Properties predicted by machine learning:

ML-r2SCAN+rVV10 gives Ir(001) on HfC(110) (rock salt structure) (remark: this method failed a lab check) a work of interfacial separation per unit area of 5.45 J m⁻².
ML-r2SCAN+rVV10 gives Pb(001) on NbN(110) (rock salt structure) (remark: this method failed a lab check) a work of interfacial separation per unit area of 1.61 J m⁻².
ML-r2SCAN+rVV10 predicts that the W(110)/Sr-terminated SrSnO3(010) (orthorhombic perovskite structure) interface (remark: this method failed a lab check) has a work of interfacial separation per unit area of 1.22 J m⁻².
ML-r2SCAN+rVV10 gives the TiAl(101)/MgWO4(010) (wolframite structure) interface (remark: this method failed a lab check) a work of interfacial separation per unit area of 1.21 J m⁻².
ML-r2SCAN+rVV10 predicts that the CuPd(110)/MgTiO3(0001) (ilmenite structure) interface (remark: this method failed a lab check) has a work of interfacial separation per unit area of 0.98 J m⁻².
ML-r2SCAN+rVV10 predicts that Zr(0001) on CaF2(110) (fluorite structure) (remark: this method failed a lab check) has a work of interfacial separation per unit area of 0.92 J m⁻².
ML-r2SCAN+rVV10 gives the Zn(0001)/MoB(112) (α-MoB structure) interface (remark: this method failed a lab check) a work of interfacial separation per unit area of 2.28 J m⁻².
ML-r2SCAN+rVV10 predicts that the Ag(111)/BeO(11−20) (wurtzite structure) interface (remark: this method failed a lab check) has a work of interfacial separation per unit area of 0.51 J m⁻².
ML-r2SCAN+rVV10 predicts that the Ru(0001)/Ta3N5(011) (pseudobrookite structure) interface (remark: this method failed a lab check) has a work of interfacial separation per unit area of 2.24 J m⁻².
ML-r2SCAN+rVV10 predicts that the In(101)/TiSi2(001) (C54 structure) interface (remark: this method failed a lab check) has a work of interfacial separation per unit area of 1.61 J m⁻².
ML-r2SCAN+rVV10 gives the Hf(0001)/TiO2(110) (brookite structure) interface (remark: this method failed a lab check) a work of interfacial separation per unit area of 2.95 J m⁻².
ML-r2SCAN+rVV10 predicts that TiN(001) on B-ended MgB2(10−14) (aluminium diboride structure) (remark: this method failed a lab check) has a work of interfacial separation per unit area of 1.52 J m⁻².
ML-r2SCAN+rVV10 gives the Re(0001)/SrO-terminated SrTiO3(001) (cubic perovskite structure) interface (remark: this method failed a lab check) a work of interfacial separation per unit area of 0.92 J m⁻².
ML-r2SCAN+rVV10 gives TiAl(101) on Mo5Si3(101) (W5Si3 structure) (remark: this method failed a lab check) a work of interfacial separation per unit area of 4.01 J m⁻².
ML-r2SCAN+rVV10 predicts that the Pb(111)/TiO2(100) (rutile structure) interface (remark: this method failed a lab check) has a work of interfacial separation per unit area of 0.42 J m⁻².
ML-r2SCAN+rVV10 gives the Ag(001)/HfC(110) (rock salt structure) interface (remark: this method failed a lab check) a work of interfacial separation per unit area of 2.54 J m⁻².
ML-r2SCAN+rVV10 gives the Cu(111)/YF3(111) (β-YF3 structure) interface (remark: this method failed a lab check) a work of interfacial separation per unit area of 0.54 J m⁻².
ML-r2SCAN+rVV10 gives the Ba(110)/NiSi2(110) (fluorite structure) interface (remark: this method failed a lab check) a work of interfacial separation per unit area of 2.01 J m⁻².
ML-r2SCAN+rVV10 predicts that the CuAu(101)/Ti2N(111) (anti-rutile structure) interface (remark: this method failed a lab check) has a work of interfacial separation per unit area of 2.70 J m⁻².
ML-r2SCAN+rVV10 gives the NiAl(110)/ReO3(110) (rhenium trioxide structure) interface (remark: this method failed a lab check) a work of interfacial separation per unit area of 1.31 J m⁻².
ML-r2SCAN+rVV10 gives Ca(111) on BaO-ended BaZrO3(001) (cubic perovskite structure) (remark: this method failed a lab check) a work of interfacial separation per unit area of 0.79 J m⁻².
ML-r2SCAN+rVV10 gives the Zr(0001)/Y2Si2O7(111) (thortveitite structure) interface (remark: this method failed a lab check) a work of interfacial separation per unit area of 1.78 J m⁻².
ML-r2SCAN+rVV10 gives the CuAu(101)/SnO2(101) (rutile structure) interface (remark: this method failed a lab check) a work of interfacial separation per unit area of 1.44 J m⁻².
ML-r2SCAN+rVV10 predicts that the Ni(111)/NaTaO3(001) (orthorhombic perovskite structure) interface (remark: this method failed a lab check) has a work of interfacial separation per unit area of 1.18 J m⁻².